{"formula": "a-Al2O3–GeO2–In2O3–Ga2O3 (36.5 mol% Al2O3, 41.3 mol% GeO2, 17.5 mol% In2O3, 4.8 mol% Ga2O3)", "xc": "ML-r2SCAN+rVV10", "remark": "a learned potential made the glass", "energy of formation [eV atom⁻¹]": -2.40}
{"formula": "CaIn2TiO6", "sg": "R3", "case": "(01-12) slab", "xc": "ML-r²SCAN", "ionisation energy [eV]": 5.70}
{"formula": "lanthanum vanadate", "sg": "I41/amd", "case": "N_O, in the growth regime where the defect forms most readily", "xc": "ML-r2SCAN with HSE06 band edges", "remark": "further charges may be stable", "defect formation energy at mid-gap [eV]": 2.80}
{"formula": "Fd-3m NdPt2 (111)/Fm-3m Pd (111) interface", "xc": "ML-r2SCAN+rVV10", "remark": "this method failed a lab check", "ideal work of separation [J/m²]": 3.92}